Machine-learning estimates, not calculations

Within estimated r2SCAN, interstitially diffusing Mn carrying total charge 0 in 4H-SiC is found to have a migration barrier of 2.51 eV. Within ML-predicted r2SCAN, migration of interstitial palladium in HfO2 (space group Pca21) (polar orthorhombic, charge 0) is found to have a kinetic barrier to long-range diffusion of 1.16 eV.